bilayer P2Te2Se
functional: ML-r2SCAN+rVV10
remark: this method failed a lab check
interlayer separation energy: 0.330 J/m²

Ti2Fe (1 0 0) surface (Fd-3m)
functional: ML-RPBE
E_ads(S) from RPBE: -3.48 eV

Zr4TaN2 (P-6m2)
functional: ML-DFT (r2SCAN)
shear modulus of elasticity: 80 GPa

LiInGe2N4 (I-42m), temperature: 300
functional: ML-r2SCAN+rVV10
Tr(κL)/3 of the isotopically pure material at 300 K (BTE, r2SCAN functional): 61 W/mK

YRhIr2B2 (Cmmm)
functional: ML-DFT (r2SCAN)
compression modulus: 248 GPa

Y2SeS2 (Pnma), temperature: 300
functional: ML-DFT (r2SCAN)
Tr(κL)/3 of the isotopically pure material at 300 K (BTE, r2SCAN functional): 2.75 W/mK

orthorhombic Pd3Te2(010) on top of monoclinic CoGe(100)
functional: ML-r2SCAN+rVV10
remark: this method failed a lab check
work of interfacial separation: 2.24 J/m²

orthorhombic MoGe2(100) on top of cubic AlAs(110)
functional: ML-r2SCAN+rVV10
remark: this method failed a lab check
work of interfacial separation: 1.47 J/m²

In0.625Ga0.375As0.875Sb0.125/In0.5Ga0.5As0.5625Sb0.4375 on GaAs(001)
functional: ML-HSE06+SOC
remark: this method failed a lab check
conduction band lineup (In0.5Ga0.5As0.5625Sb0.4375 measured from In0.625Ga0.375As0.875Sb0.125): 0.31 eV

MgCd4S5 (1 2 1) surface (I-4)
functional: ML-r2SCAN+rVV10
surface energy σ: 0.67 J/m²

TaNi5 (C2/m)
functional: ML-PBEsol+SOC
electrical resistivity at 300 K: 24.2 μΩ-cm

amorphous Pt44Co31Al13Zr12 oxide
functional: ML-r2SCAN with HSE06's shift
remark: a learned potential made the glass; this method failed a lab check
estimated Tauc bandgap Eg: 3.81 eV

LaScxIn1−xO3 (x = 0.25)/Ba0.5Ca0.5Hf0.75Ti0.25O3 heterojunction, strained to PbZr0.25Ti0.75O3 (001)
functional: an ML model of a dielectric-dependent hybrid+SOC
remark: this method failed a lab check
conduction band lineup (Ba0.5Ca0.5Hf0.75Ti0.25O3 measured from LaSc0.25In0.75O3): -1.42 eV

Sr2GaAlTe5 (Cmc2_1), substitutional Sb on the Te site (SbTe)
functional: ML-r2SCAN+rVV10 with HSE06 band edges
remark: further charges may be stable
trap level Et − Ev (0/1-): 0.74 eV

amorphous Si56Na31B13 oxide
functional: ML-r2SCAN+rVV10
remark: a learned potential made the glass
mass density: 2.28 g/cc

Ta5Si3 on c-BN(001)
functional: ML-DFT (r2SCAN)
specific interface energy γi: 4.28 J/m²